Estimated by a model fitted to DFT

At the surrogate r2SCAN+rVV10 level, AuSn(0001) (P6_3/mmc)/Bi3Se4(0001) (R-3m) shows a separation work of 0.65 J/m².

At the surrogate r2SCAN+rVV10 level, Ta6S(001) (C2/c)/IrO2(100) (P4_2/mnm) shows a separation work of 6.05 J/m².

At the surrogate r2SCAN+rVV10 level, KAuO2(001) (Pmmm)/RbTmO2(0001) (R-3m) shows a separation work of 0.71 J/m².

At the surrogate r2SCAN+rVV10 level, BaSiF6(10-10) (R-3m)/MnS(100) (Fm-3m) shows a separation work of 0.44 J/m².

According to surrogate r2SCAN+rVV10, ZrSi2(010) (Cmcm)/RbAlF4(100) (P4/mbm) (remark: this method failed a lab check: work of separation) has a separation work of 0.83 J/m².

According to surrogate r2SCAN+rVV10, Ag(110) (Fm-3m)/BaGeF6(01-12) (R-3m) (remark: this method failed a lab check: work of separation) has a separation work of 0.55 J/m².

According to surrogate r2SCAN+rVV10, BaSiO3(001) (P2_12_12_1)/CaS(100) (Fm-3m) has a separation work of 0.59 J/m².

At the surrogate r2SCAN+rVV10 level, P6/mmm SrPd5(11-21) on I-42m V3S(101) shows a separation work of 3.71 J/m².

At the surrogate r2SCAN+rVV10 level, Ti2GaC(0001) (P6_3/mmc)/OsP2(010) (Pnnm) (remark: this method failed a lab check: work of separation) shows a separation work of 5.6 J/m².

At the surrogate r2SCAN+rVV10 level, Fd-3m MgAl2O4(100) on Fm-3m CsF(100) shows a separation work of 1.3 J/m².

According to surrogate r2SCAN+rVV10, TiS2(0001) (P-3m1)/Si3N4(11-20) (P6_3/m) has a separation work of 0.88 J/m².

According to surrogate r2SCAN+rVV10, CaMg2As2(0001) (P-3m1)/CsICl2(01-12) (R-3m) has a separation work of 0.54 J/m².

At the surrogate r2SCAN+rVV10 level, ScPd3(100) (Pm-3m)/SnSe(111) (Cmcm) (remark: this method failed a lab check: work of separation) shows a separation work of 2.08 J/m².

At the surrogate r2SCAN+rVV10 level, MgAg(111) (Pm-3m)/ZnSe(111)A (F-43m) (remark: this method failed a lab check: work of separation) shows a separation work of 1.31 J/m².

At the surrogate r2SCAN+rVV10 level, K3Sb(0001) (P6_3/mmc)/BaMg2Sb2(0001) (P-3m1) shows a separation work of 0.55 J/m².

At the surrogate r2SCAN+rVV10 level, YSi2(001) (I4_1/amd)/As2Te3(100) (C2/m) (remark: this method failed a lab check: work of separation) shows a separation work of 0.49 J/m².

At the surrogate r2SCAN+rVV10 level, Ir3Si(101) (I4/mcm)/La2BiO2(103) (I4/mmm) shows a separation work of 2.15 J/m².

According to surrogate r2SCAN+rVV10, C2/m Hf2Te(001) on R-3m Sr3P2O8(01-12) (remark: this method failed a lab check: work of separation) has a separation work of 1.14 J/m².

At the surrogate r2SCAN+rVV10 level, Cu2HgGeS4(110) (I-42m)/ZrCoBi(110) (F-43m) shows a separation work of 1.92 J/m².

According to surrogate r2SCAN+rVV10, TiAl3(001) (I4/mmm)/NaLuS2(0001) (R-3m) (remark: this method failed a lab check: work of separation) has a separation work of 0.52 J/m².

According to surrogate r2SCAN+rVV10, AuZn(100) (Pm-3m)/RbSmS2(10-14) (R-3m) (remark: this method failed a lab check: work of separation) has a separation work of 1.07 J/m².

According to surrogate r2SCAN+rVV10, NiSi3P4(102) (I-42m)/ZnPtF6(01-12) (R-3) has a separation work of 1.26 J/m².

According to surrogate r2SCAN+rVV10, Cs2TeCl6(110) (Fm-3m)/CuAlTe2(110) (I-42d) has a separation work of 0.41 J/m².

According to surrogate r2SCAN+rVV10, NbRuSb(110) (F-43m)/Ba2BiSbO6(11-20) (R-3) has a separation work of 2.23 J/m².